Estimates, from a fitted model

Columns: ML-estimated electron affinity χ [eV]; ML-estimated highest zone-centre phonon frequency [cm⁻¹]; ML-estimated static dielectric constant; ML-estimated band gap [eV]
K2CeP2 1.97 310 14 1.10
Sr3W2O9 3.19 918 25 3.95
ZnAg2GeSe4 4.83 273 10 1.61
RbCdC3N3O3 1.68 2019 5.5 4.73
Zn3WN4 3.21 877 12 2.73
Ar0.9Pm0.1 1.56 276 3.0 7.35
KPBr4 3.10 376 7.6 2.99
TiS1.82Se0.1 5.71 374 90 0.55
CH6NSnAl3 3.17 2255 11 2.94
Al2ZnSnTe2Se4 4.21 393 10 1.83
ZnH4C4S4Sc6 3.33 1778 18 1.63
Zn0.55Sn1.45N2 4.29 662 17 1.36
F7KMg3 0.52 599 5.8 10.88
Sr2YGaTe5 (space group Cmc21) 3.86 222 15 1.18
AuSb0.76Bi0.24S2 (space group Pnma) 3.99 346 40 1.32
Ba2Ho2S5 2.80 333 16 2.88